# Approximate values from a learned model for materials that may not exist (not simulated directly)

Crystal & Method & Electron barrier [eV] \\
\hline
RuAl(110) on ZnF2(100) (rutile structure) & ML-r2SCAN+rVV10 with HSE06 band edges & 1.53 \\
Rh(001)/LaOBr(001) interface & ML-r2SCAN+rVV10 with HSE06 band edges & 1.69 \\
Ag(001)/LiF(110) interface & ML-r2SCAN+rVV10 with HSE06 band edges & 5.96 \\
Ta(110)/HfSiO$_4$(100) interface & ML-r2SCAN+rVV10 with HSE06 band edges & 2.44 \\
Pt(001)/Bi$_2$O$_3$($\bar{1}$01) interface & ML-r2SCAN+rVV10 with HSE06 band edges & 1.93 \\
Tl(0001)/bixbyite-structured In$_2$O$_3$(110) interface & ML-r2SCAN+rVV10 with HSE06 band edges & -0.12 \\
Pt3Sn(111) on BaSO4(100) (baryte structure) & ML-r2SCAN+rVV10 with HSE06 band edges & 3.90 \\
Fe(110)/4H-structured SiC(11$\bar{2}$0) interface & ML-r2SCAN+rVV10 with HSE06 band edges & 1.38 \\
RuAl(110)/rutile-structured SiO$_2$(110) interface & ML-r2SCAN+rVV10 with HSE06 band edges & 3.63 \\
Ir(111)/AlN(11$\bar{2}$0) interface & ML-r2SCAN+rVV10 with HSE06 band edges & 3.34 \\
NiAl(110)/BeO(11$\bar{2}$0) interface & ML-r2SCAN+rVV10 with HSE06 band edges & 4.97 \\
Ta(110)/Mg-terminated KMgF$_3$(001) interface & ML-r2SCAN+rVV10 with HSE06 band edges & 3.54 \\